These calculated values have been blurred a little, so none is exact.

As for the Cu Σ17(410) GB with O interstitials at both site 1 and site 2, the segregation energy per defect with approximate r2SCAN meta-GGA comes out at -1.1 eV.
The value we adopt for the approximate r2SCAN meta-GGA segregation energy per defect of a (11-22) Ru GB with O solute in interstitial void 1 is about -0.2 eV.
For the segregation energy per defect of a Mo Σ3(112) grain boundary with C at interstitial site 2 (3-fold supercell), approximate r2SCAN (Ansatz, on a learned potential's structure, coarse mesh) yields about -1.5 eV.
For a Σ11(113) grain boundary in Rh with O in hole 1, the approximate r2SCAN (VASP, on a learned potential's structure, cutoff ev: 450, grain ang: 14, mesh ang: 32, relaxed ang: 9, semicore: True) segregation energy per defect is -1.1 eV.
For a (202̄1) grain boundary in Ru with O at interstitial site 1, H at interstitial site 3 and substitutional Cl at the expanded site, we find the approximate r2SCAN (Ansatz, relaxing) segregation energy per defect to be about -1.05 eV.
